A fitted model's guesses (not simulated directly):

With ML-r2SCAN meta-GGA, we obtain for the MgHgO(21$\bar{3}$1) surface (P$\bar{6}$2m, #189) a surface energy of 0.52 J/m2.

Calculations on amorphous SiO2/HfO2 with an oxide layer of 75% Cs and 25% Gd with ML-r2SCAN meta-GGA (remark: a learned potential made the glass; this method failed a lab check; the HfO2 is largely crystalline) yield a threshold shift of -1.772 V.

With ML-r²SCAN+rVV10, we obtain for an AgMg(110) coating on Pt-terminated PtCoO$_2$(0001) (remark: this method failed a lab check) a work of separation of 4.50 J/m².

Calculations on Ba$_4$Zr$_3$Se$_{10}$ (I4/mmm, #139) with ML-GW (G0W0@r²SCAN) yield an estimated band gap of 1.05 eV.

Calculations on the Rh$_2$Sn/c-BN(110) metal-semiconductor junction with ML-r²SCAN with HSE06 band edges (remark: this method failed a lab check) yield an electron barrier of 2.86 eV.

Calculations on a film of rhombohedral As(0001) on hexagonal CdS(10$\bar{1}$0) with ML-r²SCAN+rVV10 (remark: this method failed a lab check) yield a work of separation of 0.34 J/m².

With ML-HSE06 hybrid DFT, we obtain for copper substituting for cadmium in Ag$_2$CdSiS$_4$ (Pmn2$_1$, #31) (remark: further charges may be stable) a transition level above valence band (0/-1) of 0.40 eV.

With ML-r²SCAN+rVV10, we obtain for the BaCa$_2$P$_2$(10$\bar{1}$2) surface (P$\bar{3}$m1, #164) (from the bulk band edges) an ionization energy of 3.76 eV.

Calculations on La$_3$CoAlS$_7$ (P6$_3$, #173) with ML-r²SCAN and r²SCAN+rVV10 yield a static dielectric constant of 16.7.

Calculations on the BaZrZn$_2$Ge$_2$(11$\bar{2}$8) surface (P6$_3$/mmc, #194) with ML-r2SCAN meta-GGA yield a work function of 3.36 eV.

Calculations on non-crystalline (Al$_2$O$_3$)$_{0.258}$(SiO$_2$)$_{0.491}$(SrO)$_{0.252}$ with an ML model of a learned potential yield a density of 2.95 g/cm³.

With ML-r²SCAN+rVV10, we obtain for a NiAl(110) coating on Ti-terminated Ti$_2$AlC(0001) (remark: this method failed a lab check) a work of separation of 4.29 J/m².

Calculations on ZrTeO4 (P2/m) with ML-r²SCAN and r²SCAN+rVV10 yield a static dielectric constant of 34.5.

Calculations on R3m NiS(02-21) on Im-3m Fe(110), fit 2 with ML-r²SCAN+rVV10 (remark: this method failed a lab check) yield a work of separation of 3.10 J/m².

With ML-r2SCAN meta-GGA, we obtain for the MgSb$_2$SO$_7$(11$\bar{2}$0) surface (R3c, #161) an ionization energy of 6.80 eV.

Calculations on Na$_2$Ag$_4$Se$_3$ (C2/m, #12) with ML-HSE06 with spin-orbit coupling yield an estimated band gap of 0.26 eV.